Crystal & Space group & Method & Predicted band gap [eV] \\
\hline
Ti4BCS2 & P-3m1 & ML-DFT-HSE06 & 0.00 \\
BiMg2Se3F & R-3 & ML-DFT-HSE06 & 1.86 \\
Gd2ZnCu4O6 & P21/c & ML-DFT-HSE06 & 2.84 \\
NiV2S6 & C2/m & ML-DFT-HSE06 & 0.00 \\
C18H32Cl2N12O4Zn & P-1 & ML-DFT-HSE06 & 4.83 \\
Ca2HgIrN2 & P42/mnm & ML-DFT-HSE06 & 0.00 \\
Pb7PdTi16O40 & Amm2 & ML-DFT-HSE06 & 3.01 \\
FrCa(CO3)F & P-6m2 & ML-DFT-HSE06 & 5.90 \\
C6H6ITe & P32 & ML-DFT-HSE06 & 3.00 \\
Ba3Al2O5Cl2 & P212121 & ML-DD-r²SCANH with spin-orbit coupling & 7.45 \\
Ta2O5 & C2/m & ML-DD-RSH-CAM & 5.20 \\
Sr3Sc2MoO9 & C2/m & ML-HSEsol & 3.18 \\
Sn4HfGe4O14·5H2O & P1 & ML-DFT-HSE06 & 4.16 \\
C32H26N2 & P-1 & ML-DFT-HSE06 & 3.37 \\
C2H4F2O6Pb2S2 & C2/c & ML-DFT-HSE06 & 5.98 \\
Ni3Al2Sb(PO4)6 & R3 & ML-DFT-HSE06 & 0.19 \\
ordered BaS0.8Se0.2 & Immm & ML-DFT-HSE06 & 3.03 \\
Sr9Bi6Al6Tc4S35 & P21/c & ML-DFT-HSE06 & 1.98 \\
MgIrBr6 & P-31c & ML-DFT-HSE06 & 0.44 \\
Na5TlS4 & P21/m & ML-DFT-HSE06 & 2.32 \\
Ag24Te3Se8S & P42/mnm & ML-HSE06+D3 & 0.70 \\
InNbO3 & Pmn21 & ML-DFT-HSE06 & 1.21 \\
ordered K1.5Li0.5PaSe3 & C2/m & ML-DFT-HSE06 & 2.40 \\
Zr12CrGeAsC2O5 & P-42m & ML-DFT-HSE06 & 0.00 \\
Sc5AsSe5 & C2/m & ML-DFT-HSE06 & 0.00 \\
Be3(ScO3)(CO3)(OH) & P1 & ML-DFT-HSE06 & 6.58 \\
Co3Pd & Pmm2 & ML-DFT-HSE06 & 0.00 \\
VSi28Ge4Os7 & P-1 & ML-DFT-HSE06 & 0.43 \\
Sr7MgMn4Fe4O24 & R3m & ML-DFT-HSE06 & 0.00 \\
Y17MnZn5HfO36 & Cm & ML-DFT-HSE06 & 1.98 \\
TeS5 & C2 & ML-DFT-HSE06 & 2.23 \\
MgRhZrGe & R-3m & ML-DFT-HSE06 & 0.00 \\